Output of a DFT surrogate for known or invented materials:

| compound | theory | remark | electron barrier [eV] |
|---|---|---|---|
| P63/mmc PtSb(10-11) on Pm-3m BaSnO3(100) | ML-r2SCAN+rVV10 with HSE06 band edges | this method failed a lab check | 0.13 |
| CuScO$_2$ (10-10) (P6$_3$/mmc) covered by Co (100) (Fm-3m) | ML-r2SCAN+rVV10 with HSE06 band edges | this method failed a lab check | 1.85 |
| LaTaO$_4$ (100) (P2$_1$/c) covered by InTe (111) (Fm-3m) | ML-r2SCAN+rVV10 with HSE06 band edges | this method failed a lab check | 1.14 |
| GdGaO$_3$ (110) (Pnma) covered by Zr$_2$Ni (110) (I4/mcm) | ML-r2SCAN+rVV10 with HSE06 band edges | this method failed a lab check; 4f levels left out | 1.78 |
| NaErS$_2$ (0001) (R-3m) covered by Ir (111) (Fm-3m) | ML-r2SCAN+rVV10 with HSE06 band edges | this method failed a lab check; 4f levels left out | 2.85 |
| BiTaO$_4$ (100) (Pnna) covered by HfRu (111) (Pm-3m), fit 2 | ML-r2SCAN+rVV10 with HSE06 band edges | this method failed a lab check | 1.01 |
| Pbcn V2C(111) on R-3 BaSnF6(01-12) | ML-r2SCAN+rVV10 with HSE06 band edges | this method failed a lab check | 0.70 |
| AlN (10-10) (P6$_3$mc) covered by Pt$_2$Si (112) (I4/mmm) | ML-r2SCAN+rVV10 with HSE06 band edges | this method failed a lab check | 3.10 |
| CdF$_2$ (111) (Fm-3m) covered by Hf$_3$Ge$_2$ (111) (P4/mbm) | ML-r2SCAN+rVV10 with HSE06 band edges | this method failed a lab check | 0.18 |
| PbTiO$_3$ (100) (P4mm) covered by YRh$_2$ (110) (Fd-3m), fit 2 | ML-r2SCAN+rVV10 with HSE06 band edges | this method failed a lab check | 0.32 |
| CdS (0001)A (P6$_3$mc) covered by YCu$_5$ (0001) (P6/mmm) | ML-r2SCAN+rVV10 with HSE06 band edges | this method failed a lab check | 0.14 |
| NaCl (100) (Fm-3m) covered by LaTe (100) (Fm-3m) | ML-r2SCAN+rVV10 with HSE06 band edges | this method failed a lab check | 1.10 |
| Pm-3m HoMg(100) on Pbca HfO2(010) | ML-r2SCAN+rVV10 with HSE06 band edges | this method failed a lab check; 4f levels left out | 1.07 |
| CsO (010) (Immm) covered by Ni$_3$P (110) (I-4) | ML-r2SCAN+rVV10 with HSE06 band edges | this method failed a lab check | 2.30 |
| Ag$_2$SO$_4$ (001) (Fddd) covered by TaB$_2$ (0001) (P6/mmm) | ML-r2SCAN+rVV10 with HSE06 band edges | this method failed a lab check | 0.95 |
| CaNiO$_3$ (10-10) (P6$_3$/mmc) covered by Sn (110) (I4$_1$/amd) | ML-r2SCAN+rVV10 with HSE06 band edges | this method failed a lab check | 0.63 |
| ZnAl$_2$O$_4$ (100) (Fd-3m) covered by Pd$_3$Sn (100) (Pm-3m), fit 3 | ML-r2SCAN+rVV10 with HSE06 band edges | this method failed a lab check | 2.70 |
| I4/mcm Nb5Si3(101) on C2/c ZnSiO3(110) | ML-r2SCAN+rVV10 with HSE06 band edges | this method failed a lab check | 1.65 |
| I41/amd Mo2N(101) on Cmc21 SrBi2Ta2O9(100) | ML-r2SCAN+rVV10 with HSE06 band edges | this method failed a lab check | 0.89 |
| GdAlO$_3$ (110) (Pnma) covered by Pt$_2$Te$_3$ (0001) (R-3m) | ML-r2SCAN+rVV10 with HSE06 band edges | this method failed a lab check; 4f levels left out | 3.94 |
| P63/mmc Ti(0001) on I-42d MgGeP2(100) | ML-r2SCAN+rVV10 with HSE06 band edges | this method failed a lab check | 1.05 |
| ZrO$_2$ (111) (Fm-3m) covered by Y$_2$C$_3$ (110) (I-43d) | ML-r2SCAN+rVV10 with HSE06 band edges | this method failed a lab check | 0.69 |
| As$_2$Se$_3$ (010) (P2$_1$/c) covered by TiGa$_3$ (112) (I4/mmm) | ML-r2SCAN+rVV10 with HSE06 band edges | this method failed a lab check | 1.05 |
| Pnma PtSi(011) on Fm-3m HfO2(111) | ML-r2SCAN+rVV10 with HSE06 band edges | this method failed a lab check | 1.46 |